Q: What does ML-BEEF-vdW, on RPBE's structures give for a (001)-oriented monoclinic Ti₂₂Pd₂₉ surface (space group C2/m)?
A: The E_ads(H) from BEEF-vdW is -0.32 eV.